Machine-learning estimates, not calculations

Calculations on a Nb-for-Hf substitution neighboring a B-for-Hf substitution in monoclinic HfO2 (space group No. 14) with ML-HSE06 (remark: shallow levels aren't counted) yield a (−/2−) CTL above the VBM of 4.65 eV.

With ML-HSE06, we obtain for interstitial Cr next to interstitial Cu in 3C-SiC (space group F-43m) a pairing energy for (Cr_i-Cu_i)^× from Cr_i^× + Cu_i^• + e⁻ (energy cost of separating the pair) of 1.16 eV.

With surrogate HSE06, we obtain for an O self-interstitial neighboring an Al-for-Si substitution in alpha-quartz SiO2 (remark: shallow levels aren't counted) a (+/0) CTL above the VBM of 1.15 eV.

With ML-predicted HSE06, we obtain for an O-for-P substitution neighboring a F-for-P substitution in InP a pairing energy for (F_P-O_P)^× from F_P^× + O_P^× (energy cost of separating the pair) of 0.73 eV.